Estimated by a model fitted to DFT

According to estimated HSE06, the (Ta_Al–Ge_Al) defect complex in α-Al2O3 (R-3c, rhombohedral) (remark: shallow levels aren't counted) has a transition level above valence band (+2/+1) of 4.28 eV. According to ML-predicted HSE06, the (Mn_i–N_O) defect complex in monoclinic ZrO2 (remark: shallow levels aren't counted) has a transition level above valence band (-1/-2) of 4.8 eV. According to estimated HSE06, the (W_Hf–C_O) defect complex in monoclinic HfO2 (P2_1/c, monoclinic) (remark: shallow levels aren't counted) has a transition level above valence band (+6/+4) of 2.02 eV. At the surrogate HSE06 level, Pd on C's site next to interstitial H in 4H-SiC (P63mc) (remark: shallow levels aren't counted) shows a transition level above valence band (+1/0) of 1.4 eV.